Machine-learning estimates, not calculations

At the surrogate DFT-r2SCAN level, Al(i) migration in ordered zinc-blende SiGe (q=0) shows a migration barrier of 1.4 eV.
At the ML-DFT-r2SCAN level, Pd(i) migration in polar orthorhombic hafnium dioxide (q=+2) shows a migration barrier of 2.56 eV.
At the ML-estimated DFT-HSE06 level, Sn migration by the interstitial mechanism in CdTe (space group F-43m) (zinc-blende, charge +1) shows a migration barrier of 0.74 eV.
According to ML-estimated DFT-r2SCAN, diffusion of Si-site Mn via Si vacancies in 4H-carborundum (q=+3) has a migration barrier of 5.23 eV.
At the estimated DFT-r2SCAN level, Ni(i) migration in diamond-cubic carbon (q=+1) shows a migration barrier of 0.44 eV.
At the surrogate DFT-r2SCAN level, diffusion of Ca-site Ni via Ca vacancies in fluorite-type calcium difluoride (q=-1) shows a migration barrier of 2.08 eV.
According to surrogate DFT-r2SCAN, Hf(i) migration in ordered zinc-blende GaInAs2 (q=+4) has a migration barrier of 1.56 eV.
According to ML-predicted DFT-HSE06, S(i) migration in gallium(III) antimonide (q=0) has a migration barrier of 0.87 eV.
At the ML-DFT-HSE06 level, Hf migration by the vacancy mechanism in ZnSe (space group F-43m) (zinc-blende, on Zn's site, paired with a vacancy of Zn, charge -2) shows a migration barrier of 1.7 eV.
According to surrogate DFT-HSE06, B(i) migration in garnet Y3Al5O12 (q=-1) has a migration barrier of 1.41 eV.
At the ML-DFT-r2SCAN level, diffusion of Ga-site Zn via Ga vacancies in β-gallia (q=-3) shows a migration barrier of 2.2 eV.
According to surrogate DFT-r2SCAN, Co migration by the vacancy mechanism in TiN (space group Fm-3m) (rock-salt, on N's site, paired with a vacancy of N) has a migration barrier of 3.68 eV.
According to ML-predicted DFT-r2SCAN, W migration by the vacancy mechanism in TiSi2 (space group Fddd) (C54, on Si's site, paired with a vacancy of Si) has a migration barrier of 2.14 eV.
At the ML-predicted DFT-r2SCAN level, diffusion of Nb-site Sb via Nb vacancies in columbium shows a migration barrier of 1.07 eV.
According to surrogate DFT-HSE06, Ru(i) migration in monoclinic zirconium oxide (q=0) has a migration barrier of 2.53 eV.
At the ML-estimated DFT-r2SCAN level, diffusion of C-site Mg via C vacancies in rock-salt tantalum(IV) carbide shows a migration barrier of 3.93 eV.
According to ML-estimated DFT-r2SCAN, Be migration by the vacancy mechanism in BAs (space group F-43m) (zinc-blende, on B's site, paired with a vacancy of B, charge 0) has a migration barrier of 3.43 eV.
At the ML-DFT-HSE06 level, Ar(i) migration in bixbyite yttrium(III) oxide (q=0) shows a migration barrier of 1.23 eV.
According to ML-DFT-r2SCAN, diffusion of O-site N via O vacancies in zinc monoxide (q=+3) has a migration barrier of 1.41 eV.
At the ML-predicted DFT-HSE06 level, P(i) migration in β-trisilicon tetranitride (q=+3) shows a migration barrier of 0.7 eV.
According to estimated DFT-r2SCAN, Be(i) migration in aluminium nitride (q=0) has a migration barrier of 1.35 eV.
At the estimated DFT-HSE06 level, Bi(i) migration in indium monophosphide (q=+1) shows a migration barrier of 1.08 eV.
According to ML-estimated DFT-r2SCAN, W migration by the interstitial mechanism in ZnTe (space group F-43m) (zinc-blende, charge +2) has a migration barrier of 0.81 eV.
At the ML-DFT-HSE06 level, As(i) migration in rhombohedral lithium metatantalate (q=-1) shows a migration barrier of 0.69 eV.